Estimates, from a fitted model

Columns: ML-estimated forbidden gap [eV]; ML-estimated linear coefficient of thermal expansion [10⁻⁶/K]
Rb3ErP2S8 = 3.16 25.4
TaTlB2O6 = 3.99 13.6
Fe0.92Cd0.08CuSe2 = 0.28 9.4
CsYCd0.4Zn0.6Se3 = 2.45 19.9
BaBeGeSe4 = 2.49 13.8
Ge0.2Te0.34Pb0.8Se0.66 = 0.32 18.8
C0.85B0.15 = 3.03 3.2
BiSnAsO4 = 2.77 11.8